Surrogate-model predictions

## K2SO4 (001) covered by Ho (0001)
ML-predicted r2SCAN+rVV10 results
remark: this method failed a lab check: work of separation
work per unit area to separate the interface into two free surfaces: 0.47 J m-2

## In2Ge2O7 (111) covered by PdHg (101)
ML-predicted r2SCAN+rVV10 results
remark: this method failed a lab check: work of separation
work per unit area to separate the interface into two free surfaces: 0.98 J m-2

## Mo2N (001) covered by Ti (10-11)
ML-predicted r2SCAN+rVV10 results
work per unit area to separate the interface into two free surfaces: 4.67 J m-2

## P4/mbm Ta3B2(110) on Pnma PtSi(101)
ML-predicted r2SCAN+rVV10 results
work per unit area to separate the interface into two free surfaces: 4.27 J m-2

## V2AlC (0001) covered by Mo2N (101)
ML-predicted r2SCAN+rVV10 results
work per unit area to separate the interface into two free surfaces: 5.09 J m-2

## BaHCl (001) covered by TiB (001)
ML-predicted r2SCAN+rVV10 results
remark: this method failed a lab check: work of separation
work per unit area to separate the interface into two free surfaces: 0.89 J m-2

## P63/mmc Be(0001) on Pm-3m PrMg(100)
ML-predicted r2SCAN+rVV10 results
work per unit area to separate the interface into two free surfaces: 2.34 J m-2

## LaCd (100) covered by IrO2 (110)
ML-predicted r2SCAN+rVV10 results
work per unit area to separate the interface into two free surfaces: 4.93 J m-2

## KN3 (001) covered by SrMg (100)
ML-predicted r2SCAN+rVV10 results
remark: this method failed a lab check: work of separation
work per unit area to separate the interface into two free surfaces: 0.63 J m-2

## Pt(001) on GaN(11−20) (wurtzite structure)
ML-predicted r2SCAN+rVV10 results
remark: this method failed its lab check
reversible work per unit area to separate the interface into two free surfaces: 2.56 J m-2

## Zr3Al3C5 (0001) covered by Ni3Sn4 (20-1)
ML-predicted r2SCAN+rVV10 results
work per unit area to separate the interface into two free surfaces: 2.42 J m-2

## Ta (110) deposited on KMgF3 (110)
ML-predicted r2SCAN+rVV10 results
remark: this method failed a lab check: a work of adhesion's change between two substrates
reversible work per unit area to separate the interface into two free surfaces: 0.79 J m-2

## CaGeN2 (100) covered by PbSb2O6 (10-11)
ML-predicted r2SCAN+rVV10 results
work per unit area to separate the interface into two free surfaces: 2.15 J m-2

## Pna21 ZnCl2(100) on I4/mmm KrF2(101)
ML-predicted r2SCAN+rVV10 results
work per unit area to separate the interface into two free surfaces: 0.22 J m-2

## P-31m Ta2N(0001) on P-3m1 BaMg2As2(0001)
ML-predicted r2SCAN+rVV10 results
remark: this method failed a lab check: work of separation
work per unit area to separate the interface into two free surfaces: 2.07 J m-2

## In4Sn3O12 (001) covered by Sn (110)
ML-predicted r2SCAN+rVV10 results
remark: this method failed a lab check: work of separation
work per unit area to separate the interface into two free surfaces: 1.43 J m-2